Machine-learning estimates, not calculations

crystal  case  functional  remark  result
monoclinic ZrO2  Nb on Zr's site next to interstitial Li  ML-HSE06  shallow levels aren't counted  transition level above valence band (+1/0) 4.12 eV
c-BN  Mo in place of one B atom paired with a missing B atom  ML-HSE06  shallow levels aren't counted  transition level above valence band (0/-1) 3.06 eV